{"compound": "ZnLa3Cl3", "space_group": "Pm-3m, cubic", "method": "ML-r2SCAN+rVV10", "cohesive energy [eV per atom]": 4.40}
{"compound": "Hf8TiV3C12", "space_group": "R3m", "method": "ML-r²SCAN", "cohesive energy [eV per atom]": 7.54}
{"compound": "InLa4Br5", "space_group": "C2/m, monoclinic", "method": "ML-r2SCAN+rVV10", "cohesive energy [eV per atom]": 4.37}
{"compound": "ScIn5O8", "space_group": "F-43m, cubic", "method": "ML-r2SCAN+rVV10", "cohesive energy [eV per atom]": 4.95}
{"compound": "Ba2MgZr4PbO12", "space_group": "P21/c", "method": "ML-r²SCAN", "cohesive energy [eV per atom]": 6.59}
{"compound": "Sc2CoAl3", "space_group": "P63/mmc", "method": "ML-r²SCAN", "cohesive energy [eV per atom]": 4.46}
{"compound": "AuOF", "space_group": "R-3, rhombohedral", "method": "ML-r²SCAN", "cohesive energy [eV per atom]": 3.08}
{"compound": "ScKO2", "space_group": "I-42d, tetragonal", "method": "ML-r2SCAN+rVV10", "cohesive energy [eV per atom]": 5.67}
{"compound": "V3Mg8Ca3Cs3Te6Se14", "space_group": "P2_1/m, monoclinic", "method": "ML-r2SCAN+rVV10", "cohesive energy [eV per atom]": 3.80}
{"compound": "PtZr5Si3", "space_group": "P6_3/mcm, hexagonal", "method": "ML-r²SCAN", "cohesive energy [eV per atom]": 6.27}
{"compound": "Sc4Ho4C6Bi", "space_group": "P2/m, monoclinic", "method": "ML-r²SCAN", "cohesive energy [eV per atom]": 6.15}
{"compound": "ScZn2VO6", "space_group": "R-3, rhombohedral", "method": "ML-r²SCAN", "cohesive energy [eV per atom]": 5.29}